Crystal & Space group & System & Theory & Result \\
\hline
CsMgGaP₂ (cesium magnesium gallium phosphide) & Cccm, orthorhombic & temperature: 300 & ML-r2SCAN & Tr(κL)/3 of the isotopically pure material at 300 K (BTE, r2SCAN functional) 3.07 W m-1 K-1 \\
MgAl₂Te₄ (magnesium aluminum telluride) & Fd-3m, cubic & - & ML-r2SCAN & Tr(κL)/3 of the isotopically pure material at 300 K (BTE, r2SCAN functional) 4.0 W m-1 K-1 \\
Sm₂GdInO₆ (samarium gadolinium indium oxide) & Cmc2₁, orthorhombic & - & ML-r2SCAN & Tr(κL)/3 of the isotopically pure material at 300 K (BTE, r2SCAN functional) 4.3 W m-1 K-1 \\
TbTm₃Nb₄O₁₆ (terbium thulium niobium oxide) & C2/c, monoclinic & at T = 300 K & ML-r2SCAN & isotopically pure lattice thermal conductivity 3.3 W m-1 K-1 \\
Ba2CaMnCdF12 & Ima2 & at 300 K & ML-r2SCAN+U & isotopically pure lattice thermal conductivity 0.82 W m-1 K-1 \\
ordered Rb₀.₅K₀.₅S & P-62m, hexagonal & at T = 300 K & ML-r2SCAN & isotopically pure lattice thermal conductivity 1.28 W m-1 K-1 \\
SrHf3Bi2Au6S13 & R-3m & at 300 K & ML-r2SCAN+rVV10 & isotopically pure lattice thermal conductivity 0.99 W m-1 K-1 \\
C₁₀H₁₈O₅ & C2, monoclinic & - & ML-r2SCAN+rVV10 & Tr(κL)/3 of the isotopically pure material at 300 K (BTE, r2SCAN functional) 1.50 W m-1 K-1 \\
Li10Cu4Ni3Pd3O20 & R3m & at 300 K & ML-r2SCAN & isotopically pure lattice thermal conductivity 8.3 W m-1 K-1 \\
calcium metavanadate & C2/m, monoclinic & at T = 300 K & ML-r2SCAN+U & isotopically pure lattice thermal conductivity 4.0 W m-1 K-1 \\
ordered Mg₀.₅Zn₀.₅TiO₃ & C2/c, monoclinic & at T = 300 K & ML-r2SCAN & isotopically pure lattice thermal conductivity 5.0 W m-1 K-1 \\
La₂₄YIn₇O₄₈ (lanthanum yttrium indium oxide) & Cm, monoclinic & at T = 300 K & ML-r2SCAN & isotopically pure lattice thermal conductivity 4.1 W m-1 K-1 \\
PuNpBe4B4O15 & P21 & at 300 K & ML-r2SCAN & isotopically pure lattice thermal conductivity 7.9 W m-1 K-1 \\
Ba2YSbO6 & C2/m & at 300 K & ML-r2SCAN & isotopically pure lattice thermal conductivity 2.11 W m-1 K-1 \\
Sb2 Sr4 Te1 & Fd-3m, cubic & at T = 300 K & ML-r2SCAN+rVV10 & isotopically pure lattice thermal conductivity 1.75 W m-1 K-1 \\
Ba₂WRe₂O₁₂ (barium tungsten rhenium oxide) & C2/c, monoclinic & at T = 300 K & ML-r2SCAN & isotopically pure lattice thermal conductivity 0.86 W m-1 K-1 \\
ordered MgAl₀.₅Ga₁.₅O₄ & P2₁/m, monoclinic & - & ML-r2SCAN & Tr(κL)/3 of the isotopically pure material at 300 K (BTE, r2SCAN functional) 18.1 W m-1 K-1 \\
K₂CuNbS₄ (potassium copper niobium sulfide) & Fddd, orthorhombic & at T = 300 K & ML-r2SCAN & isotopically pure lattice thermal conductivity 0.83 W m-1 K-1 \\
ordered CuGa₀.₅Al₀.₅Se₂ & Pca2₁, orthorhombic & - & ML-r2SCAN+rVV10 & Tr(κL)/3 of the isotopically pure material at 300 K (BTE, r2SCAN functional) 5.8 W m-1 K-1 \\
C₁₁H₉ClN₂O₄ & P-1, triclinic & at T = 300 K & ML-r2SCAN & isotopically pure lattice thermal conductivity 1.56 W m-1 K-1 \\
Cr1 O7 Sb1 Y2 & P-42m, tetragonal & at T = 300 K & ML-r2SCAN & isotopically pure lattice thermal conductivity 3.7 W m-1 K-1 \\
Zn2Mn3O8 & P63mc & at 300 K & ML-r2SCAN+U & isotopically pure lattice thermal conductivity 13.7 W m-1 K-1 \\
BaAl4GeTe8 & C2 & at 300 K & ML-r2SCAN & isotopically pure lattice thermal conductivity 0.54 W m-1 K-1 \\
Ba1 Bi1 Br1 O2 & Cmcm, orthorhombic & - & ML-r2SCAN & Tr(κL)/3 of the isotopically pure material at 300 K (BTE, r2SCAN functional) 3.11 W m-1 K-1 \\
HgAl2S4 & Fd-3m & at 300 K & ML-r2SCAN & isotopically pure lattice thermal conductivity 3.3 W m-1 K-1 \\
SrCaSn intermetallic & Pnma, orthorhombic & - & ML-r2SCAN+rVV10 & Tr(κL)/3 of the isotopically pure material at 300 K (BTE, r2SCAN functional) 2.17 W m-1 K-1 \\
Zn₆CdO₇ (zinc cadmium oxide) & R-3m, rhombohedral & temperature: 300 & ML-r2SCAN & Tr(κL)/3 of the isotopically pure material at 300 K (BTE, r2SCAN functional) 7.8 W m-1 K-1 \\
bismuth germanate & C2/m, monoclinic & temperature: 300 & ML-r2SCAN & Tr(κL)/3 of the isotopically pure material at 300 K (BTE, r2SCAN functional) 1.74 W m-1 K-1 \\
Be7 N6 Si1 & P-3m1, trigonal & temperature: 300 & ML-r2SCAN & Tr(κL)/3 of the isotopically pure material at 300 K (BTE, r2SCAN functional) 27.6 W m-1 K-1 \\
Nb15V4BiO49 & C2/m & at 300 K & ML-r2SCAN+U & isotopically pure lattice thermal conductivity 2.50 W m-1 K-1 \\
I1 La1 Te1 & P2₁/c, monoclinic & - & ML-r2SCAN+rVV10 & Tr(κL)/3 of the isotopically pure material at 300 K (BTE, r2SCAN functional) 1.06 W m-1 K-1 \\
ordered Mg₀.₅Cd₀.₅SiSb₂ & I-4, tetragonal & - & ML-r2SCAN & Tr(κL)/3 of the isotopically pure material at 300 K (BTE, r2SCAN functional) 7.3 W m-1 K-1 \\